monolayer HfSe2 on TiN(110) was studied in ML-r2SCAN+rVV10 with HSE06 band edges (remark: this method failed a lab check), where its Φ_Bn equals 0.1 eV.

1L SnS2/WSi2(110) was studied in ML-r2SCAN+rVV10, where its unrelaxed W_sep equals 3.2 J/m².

The (01-12) surface plane of gallium orthoborate [R-3c] (from the bulk band edges) was studied in ML-r²SCAN, where its E_vac − E_VBM equals 9.0 eV.

The (001) surface plane of HoGaBr6 [C2] was studied in ML-r2SCAN+rVV10 (remark: 4f levels left out), where its E_vac − E_VBM equals 7.5 eV.

Ga2FeCuN2O8 [R3] was studied in ML-r2SCAN+U, where its bulk elastic modulus equals 123 GPa.

Within an ML model of a dielectric-dependent hybrid + spin-orbit coupling, the PbSnO3/Ba0.5Pb0.5Zr0.5Ge0.5O3 interface on BiAl0.75Lu0.25O3(001) (remark: this method failed a lab check) is found to have a conduction band offset E_c(Ba0.5Pb0.5Zr0.5Ge0.5O3) − E_c(PbSnO3) of 1.1 eV.

A neutral Ca vacancy in ordered Ba0.5Ca0.5NiSi [P4mm] (Ca-rich conditions) was studied in ML-r²SCAN, where its defect formation enthalpy ΔH_f equals 2.5 eV.

Ti3BiAl2C [P4] was studied in ML-r²SCAN, where its plasma frequency ω_p equals 2.4 eV.

Ba2Ge4SiGa3 [P-4m2] was studied in ML-r²SCAN, where its plasma frequency ω_p equals 5.2 eV.

Within ML-r2SCAN with HSE06's shift, non-crystalline (Ta2O5)0.471(TiO2)0.353(HfO2)0.176 (remark: a learned potential made the glass; this method failed a lab check) is found to have a predicted E_Tauc of 4.4 eV.

a Sb(0001) coating on polar orthorhombic hafnia-structured ZrO2(210) was studied in ML-r2SCAN+rVV10 with HSE06 band edges, where its Φ_Bn equals 2.5 eV.

the β-Al0.75In0.25GaO3/β-Al1.25In0.5Ga0.25O3 interface on β-Al0.5In0.5GaO3(−201) was studied in an ML model of a dielectric-dependent hybrid + spin-orbit coupling (remark: this method failed a lab check), where its conduction band offset E_c(β-Al1.25In0.5Ga0.25O3) − E_c(β-Al0.75In0.25GaO3) equals 0.2 eV.

non-crystalline Ti5Si20C68H7 (mass density 2.224 g cm⁻³) was studied in ML-r2SCAN+rVV10 (remark: a learned potential made the glass), where its Young's modulus (Y) equals 174 GPa.

Mn8As7RuPt8O48 [Pnma] was studied in ML-r2SCAN+U (remark: without LO-TO splitting), where its highest phonon wavenumber at q = 0 (without LO–TO splitting) equals 836 cm⁻¹.

Within ML-r²SCAN, the (110) surface plane of PH2F3 [Cmc21] (from the bulk band edges) is found to have an E_vac − E_VBM of 8.5 eV.

Within ML-r2SCAN with HSE06 band edges, a Zr5Si3/6H-SiC(0001) Schottky junction (remark: this method failed a lab check) is found to have a Φ_Bn of 0.8 eV.

the KTaO3/YIn0.75Lu0.25O3 interface on SrZr0.5Sn0.5O3(001) was studied in an ML model of a dielectric-dependent hybrid + spin-orbit coupling (remark: this method failed a lab check), where its conduction band offset E_c(YIn0.75Lu0.25O3) − E_c(KTaO3) equals 1.5 eV.

H2Se4O9 [P-1] was studied in ML-HSE, where its high-frequency relative permittivity equals 3.2.

Within ML-r²SCAN, a film of crystalline AlMg on amorphous HfO2, with 2 interfacial O atoms per nm² (remark: a learned potential made the glass; this method failed a lab check) is found to have an EWF of 3.4 eV.

Within ML-r2SCAN+rVV10 with HSE06 band edges, Pm-3m CsCl(110) on F-43m BeS(100), fit 2 is found to have a valence band offset E_v(CsCl) − E_v(BeS) of -1.9 eV.

Within ML-HSE, ScF3 [P-1] is found to have a predicted band-gap energy of 8.9 eV.

The (103) surface plane of ErRu2P2 [I4/mmm] was studied in ML-r²SCAN, where its surface energy per unit area equals 1.5 J/m².

TiN(100) [Fm-3m] grown on Cu2CdGeS4(110) [Pmn21] was studied in ML-r2SCAN+rVV10 (remark: this method failed a lab check), where its ideal work of separation equals 0.7 J/m².

1L WSe2/Sb(0001) was studied in ML-r2SCAN+rVV10 with HSE06 band edges (remark: this method failed a lab check), where its Φ_Bn equals 0.6 eV.